* CuPd(110) on Nb2O5(100) (B-type pentoxide type): ML-r²SCAN+rVV10 (remark: this method failed a lab check) work of separation W_sep 1.05 J/m^2
* Sn(100) on PtSi(210) (MnP type): ML-r²SCAN+rVV10 (remark: this method failed a lab check) work of separation W_sep 1.56 J/m^2
* In(101) on Li2CO3(001) (zabuyelite structure): ML-r²SCAN+rVV10 (remark: this method failed a lab check) work of separation W_sep 0.29 J/m^2
* Bi(0001) on ZrSiO4(100) (zircon structure): ML-r²SCAN+rVV10 (remark: this method failed a lab check) work of separation W_sep 0.36 J/m^2
* Sr(001) on GeO2(100) (rutile structure): ML-r²SCAN+rVV10 (remark: this method failed a lab check) work of separation W_sep 2.35 J/m^2
* Mg(0001) on Ta2O5(100) (B-type pentoxide type): ML-r²SCAN+rVV10 (remark: this method failed a lab check) work of separation W_sep 0.94 J/m^2
* CoAl(110) on LiGaO2(100) (β-NaFeO2 type): ML-r²SCAN+rVV10 (remark: this method failed a lab check) work of separation W_sep 1.94 J/m^2
* Ce(111) on PtCoO2(01−12) (delafossite type): ML-r²SCAN+rVV10 (remark: this method failed a lab check) work of separation W_sep 4.10 J/m^2